ML estimates for materials that may not exist (not simulated directly)

SnGeSe2 (Pm)
functional: ML-r²SCAN+rVV10
hole mass: 0.248 m_e

Ti3Zn7 (P-4m2, No. 115)
functional: ML-r2SCAN meta-GGA
formation energy: -0.19 eV/atom

Cu2BeSiTe4 (I-42m, No. 121), Si-site Co
functional: ML-HSE06 hybrid DFT
remark: further charges may be stable
transition level above valence band (+1/0): 0.01 eV

Rb2AgPaTe4 (P2/m, No. 10)
functional: ML-HSE06 hybrid DFT
estimated band gap: 0.91 eV

MgZn2Mn3O8 (P1)
functional: ML-HSE06 hybrid DFT
estimated band gap: 2.09 eV

V(110)–VSi2(11−21) interface
functional: ML-r²SCAN+rVV10
remark: this method failed a lab check
work of separation: 4.76 J/m²

Ta6Mo5Sn (Immm, No. 71)
functional: ML-r2SCAN meta-GGA
plasma frequency: 3.64 eV

interface of Hg0.4375Mg0.5625Se with In0.0625Al0.1875Ga0.75Sb, coherently strained to (001)-oriented GaSb
functional: ML-HSE06 with spin–orbit coupling
remark: this method failed a lab check
electron barrier from the first layer into the second: 0.71 eV